Estimates for ideal, clean interfaces

When the BaMoO$_{3}$ (100)/Si (100) interface is calculated with ML-predicted r2SCAN+rVV10 (remark: this method failed a lab check: work of separation), the work of interfacial separation is 2.7 J m-2.